Machine-learning estimates, not calculations

According to surrogate HSE06, the complex formed by tellurium replacing nitrogen and barium replacing silicon in sinoite (disilicon dinitride oxide) has a complex binding energy for Ba_Si⁰ + Te_N¹⁺ -> (Ba_Si–Te_N)¹⁺ (positive means attraction) of 2.45 eV.

According to ML-estimated HSE06, the complex formed by interstitial oxygen and yttrium replacing gallium in indium gallium zinc oxide (P2/m, #10) (an ordered alloy) has a complex binding energy for Y_Ga⁰ + O_i²⁻ -> (Y_Ga–O_i)²⁻ (positive means attraction) of 0.74 eV.

According to estimated HSE06, the complex formed by vanadium in an interstitial position and hafnium replacing tungsten in 2H-tungsten(IV) selenide (P63/mmc, #194) has a complex binding energy for EF at the VBM (positive means attraction) of 1.13 eV.

According to ML-HSE06, Nb migration by the interstitial mechanism in GeO2 (P3121) (α-quartz, charge +5) has a migration barrier of 1.36 eV.